A fitted model's guesses for real and hypothetical materials (not first-principles results).

Within ML-r2SCAN+rVV10, Y2CuGaSe5 (space group Cmc21) is found to have a hole effective mass m_h* of 0.88 mₑ. monoclinic K2MgZr2Se6 (space group C2/m) was studied in ML-r2SCAN+rVV10, where its hole effective mass m_h* equals 0.64 mₑ. Within ML-r2SCAN+rVV10, FrKTeSe4 (space group Cm) is found to have a hole effective mass m_h* of 0.76 mₑ. Within ML-r2SCAN meta-GGA, monoclinic Cs2P3H3SeO13 (space group P2_1) is found to have a hole effective mass m_h* of 21.1 mₑ. Within ML-r2SCAN+rVV10, orthorhombic BaAu2GeSe4 (space group I222) is found to have a hole effective mass m_h* of 0.45 mₑ. Within ML-r2SCAN meta-GGA, monoclinic BrIn2N5 (space group P2_1/c) is found to have a hole effective mass m_h* of 2.68 mₑ. Within ML-r2SCAN meta-GGA, monoclinic KLi2NbSi4O12 (space group P2_1/c) is found to have a hole effective mass m_h* of 10.0 mₑ. Within ML-r2SCAN+rVV10, triclinic N18Cu10F8 (space group P-1) is found to have a hole effective mass m_h* of 5.3 mₑ. AgScHfO4 (space group P-1) was studied in ML-r2SCAN meta-GGA, where its hole effective mass m_h* equals 2.71 mₑ. monoclinic Tb10Re4Tc6O35 (space group P2/c) was studied in ML-r2SCAN meta-GGA, where its hole effective mass m_h* equals 6.1 mₑ. Within ML-r2SCAN meta-GGA, orthorhombic Al3CuTe6MoS (space group Fdd2) is found to have a hole effective mass m_h* of 1.41 mₑ. tetragonal Ca2Sr2P2O (space group I4/mmm) was studied in ML-r2SCAN+rVV10, where its hole effective mass m_h* equals 0.59 mₑ. orthorhombic Er(TeO3)Cl (space group Pnma) was studied in ML-r2SCAN meta-GGA, where its hole effective mass m_h* equals 4.0 mₑ. monoclinic Cs2Sn2SbPS8 (space group C2/c) was studied in ML-r2SCAN+rVV10, where its hole effective mass m_h* equals 3.5 mₑ. tetragonal BaCa2Ti2H14 (space group I4/mmm) was studied in ML-r2SCAN meta-GGA, where its hole effective mass m_h* equals 1.32 mₑ. Within ML-r2SCAN meta-GGA, monoclinic Nb2Ir2SiGe (space group Pm) is found to have a hole effective mass m_h* of 0.71 mₑ. Within ML-r2SCAN meta-GGA, hexagonal lead hexaaluminate (space group P6_3/mmc) is found to have a hole effective mass m_h* of 2.81 mₑ. Within ML-r2SCAN+rVV10, tetragonal Na2LiNbS4 (space group P-42m) is found to have a hole effective mass m_h* of 2.58 mₑ. orthorhombic BaSnOS2 (space group P2_12_12_1) was studied in ML-r2SCAN meta-GGA, where its hole effective mass m_h* equals 2.46 mₑ. monoclinic NaBa4Pu3O12 (space group C2/m) was studied in ML-r2SCAN+U, where its hole effective mass m_h* equals 10.3 mₑ. Within ML-r2SCAN+rVV10, TlPaSe3 (space group P-6m2) is found to have a hole effective mass m_h* of 0.75 mₑ. orthorhombic K2GeSb2 (space group Cmcm) was studied in ML-r2SCAN+rVV10, where its hole effective mass m_h* equals 0.60 mₑ. Within ML-r2SCAN meta-GGA, monoclinic SrIn2Ge2O8 (space group P2_1/c) is found to have a hole effective mass m_h* of 12.0 mₑ. Within ML-r2SCAN+rVV10, monoclinic C10H11Cl5N2Re (space group P2_1/m) is found to have a hole effective mass m_h* of 13.8 mₑ. monoclinic KCdVCl6 (space group C2) was studied in ML-r2SCAN+U+rVV10, where its hole effective mass m_h* equals 12.2 mₑ. MgSnBi4Te11Pb3 (space group P-3m1) was studied in ML-r2SCAN+rVV10, where its hole effective mass m_h* equals 0.37 mₑ. hexagonal Tl3Ga9O2Se13 (space group P-6) was studied in ML-r2SCAN meta-GGA, where its hole effective mass m_h* equals 1.97 mₑ. Within ML-r2SCAN, averaged at 300 K, over all directions, triclinic K4SiO5 (space group P-1) is found to have an average hole effective mass of 15.9 mₑ. Within ML-r2SCAN+U, BaMn2Si2Se7 (space group C2/c) is found to have a hole effective mass m_h* of 3.08 mₑ. NaBaCuF6 (space group P312) was studied in ML-r2SCAN meta-GGA, where its hole effective mass m_h* equals 27.2 mₑ. tetragonal CsRbSrTa2O7 (space group I4/mmm) was studied in ML-r2SCAN meta-GGA, where its hole effective mass m_h* equals 3.15 mₑ. tetragonal Al2SbAs (space group P-4m2) was studied in ML-r2SCAN+rVV10, where its hole effective mass m_h* equals 0.38 mₑ.